Crystal  Symmetry  System  Method  Defect formation energy [eV]
cubic BaZrO3 (barium zirconate)  Pm-3m  neutral vacant Ba site, Ba-rich regime  ML-DFT-r2SCAN  9.62
rhombohedral W6ScS8  R-3  neutral vacant S site, S-rich regime  ML-DFT-r2SCAN  3.26
tetragonal Pt3CeSi  P4mm  neutral vacant Ce site, Ce-rich regime  ML-DFT-r2SCAN  4.33
tetragonal PdLi2F6  P4_2/mnm  neutral vacant Li site, Li-rich regime  ML-DFT-r2SCAN  6.78
trigonal Sn2InCuPt2Hf3  P3m1  neutral vacant Cu site, Cu-rich regime  ML-DFT-r2SCAN  2.28
rhombohedral Ba3GeO5  R3m  neutral vacant O site, O-rich regime  ML-DFT-r2SCAN  3.78
tetragonal TlBS2  I-42d  neutral vacant Tl site, Tl-rich regime  ML-DFT-r2SCAN  1.24
InBO3  R-3c  neutral O vacancy, O-rich  ML-DFT-r2SCAN  5.93
SrPtO3  R3m  neutral O vacancy, O-rich  ML-DFT-r2SCAN  1.85
Sc3GaO4  P-3m1  neutral O vacancy, O-rich  ML-DFT-r2SCAN  5.94
monoclinic Sc3Te2S  C2/m  neutral vacant S site, S-rich regime  ML-DFT-r2SCAN  4.71
rhombohedral YTlSe2  R-3m  neutral vacant Se site, Se-rich regime  ML-DFT-r2SCAN  4.32
tetragonal Zr4CS  I4_1md  neutral vacant S site, S-rich regime  ML-DFT-r2SCAN  4.63
tetragonal HfRb4Se4  P4_2/nmc  neutral vacant Se site, Se-rich regime  ML-r2SCAN+rVV10  4.58
Ba2LaPO6  C2/m  neutral O vacancy, O-rich  ML-DFT-r2SCAN  5.92
CaYPd4Al2  P-6m2  neutral Y vacancy, Y-rich  ML-DFT-r2SCAN  3.87
BaCo2(PO4)2  P-3  neutral O vacancy, O-rich  ML-r2SCAN+U  4.50
hexagonal SnNi4As3  P-6m2  neutral vacant Sn site, Sn-rich regime  ML-DFT-r2SCAN  1.48
C4H14Cl4HgN2  P21/c  neutral Hg vacancy, Hg-rich  ML-r2SCAN+rVV10  2.21
tetragonal In8RhLa2  P4/mmm  neutral vacant La site, La-rich regime  ML-DFT-r2SCAN  3.05
hexagonal InAuK  P6_3/mmc  neutral vacant K site, K-rich regime  ML-DFT-r2SCAN  1.45
monoclinic InTlNa2S4  P2/m  neutral vacant In site, In-rich regime  ML-DFT-r2SCAN  4.58
tetragonal Sc2YLiTe4  I4/mmm  neutral vacant Li site, Li-rich regime  ML-r2SCAN+rVV10  0.50
cubic AlMn3B  Pm-3m  neutral vacant B site, B-rich regime  ML-r2SCAN+rVV10  1.20
tetragonal ZnNiSc2  P4/mmm  neutral vacant Zn site, Zn-rich regime  ML-DFT-r2SCAN  1.48
monoclinic Ti4ON3  P2/c  neutral vacant N site, N-rich regime  ML-DFT-r2SCAN  3.15
hexagonal Mg2SeSi  P6_3/mmc  neutral vacant Mg site, Mg-rich regime  ML-DFT-r2SCAN  0.84
triclinic RbSbClF3  P-1  neutral vacant Cl site, Cl-rich regime  ML-DFT-r2SCAN  3.74
tetragonal Cr4Ti12N15  P4/mmm  neutral vacant N site, N-rich regime  ML-DFT-r2SCAN  0.99
orthorhombic GaTiGe  Cmcm  neutral vacant Ga site, Ga-rich regime  ML-DFT-r2SCAN  1.39
monoclinic NbSc5N6  C2/m  neutral vacant N site, N-rich regime  ML-DFT-r2SCAN  3.99
monoclinic NiWO4 (nickel tungstate)  P2/c  neutral vacant O site, O-rich regime  ML-r2SCAN+U  5.22